Output of a DFT surrogate for known or invented materials (not calculations):

When hexagonal Ta2MgY3Ge6 in P-6m2 is calculated with ML-r2SCAN, the ωp,min is 1.96 eV.
We ran ML-r2SCAN on monoclinic GaAuRuLa2 in P21/m and found that its ωp,min is 2.32 eV.
We ran ML-r2SCAN on tetragonal Ga4In6V8Al4Li5 in P-4m2 and found that its ωp,min is 0.72 eV.
We ran ML-r2SCAN on monoclinic NiPt3Pd4 in C2/m and found that its ωp,min is 4.54 eV.
When Ca3Y2Ag4 in C2/m is calculated with ML-r2SCAN, the ωp,min is 2.30 eV.
When Ca2LaCu2Zn2Ge4 in Immm is calculated with ML-r2SCAN, the ωp,min is 2.18 eV.
When BaHfNi2Si2 in P-3m1 is calculated with ML-r2SCAN, the ωp,min is 2.00 eV.
When tetragonal Hf4GaPtNi in P4/mmm is calculated with ML-r2SCAN, the ωp,min is 2.37 eV.
When triclinic Ga4La3Sr8Ba3 in P1 is calculated with ML-r2SCAN, the ωp,min is 0.54 eV.
We ran ML-r2SCAN on tetragonal InAl3Mg4Ba2 in P-4m2 and found that its ωp,min is 3.59 eV.
We ran ML-r2SCAN on tetragonal Mg5Ca2As3N2 in I4/mmm and found that its ωp,min is 1.50 eV.
When tetragonal Y3MgSc12 in P4/mmm is calculated with ML-r2SCAN, the ωp,min is 1.25 eV.
We ran ML-r2SCAN on tetragonal MgAu2SbS4 in I-42m and found that its ωp,min is 0.97 eV.
We ran ML-r2SCAN on orthorhombic Sc2Zr4SrN6 in Pmmn and found that its ωp,min is 2.06 eV.
We ran ML-r2SCAN on trigonal Ru5MnTi2B2 in P-3 and found that its ωp,min is 1.72 eV.
When monoclinic Pt2RhSc8 in C2/m is calculated with ML-r2SCAN, the ωp,min is 1.50 eV.